Estimated by a model fitted to DFT

A defect pair of a tin substitutional on carbon and a titanium substitutional on carbon in 4H-SiC was studied in ML-HSE06, where its association energy for (Sn<sub>C</sub>-Ti<sub>C</sub>)<sup>3+</sup> from Sn<sub>C</sub><sup>+</sup> + Ti<sub>C</sub><sup>2+</sup> (positive = bound) equals 0.47 eV.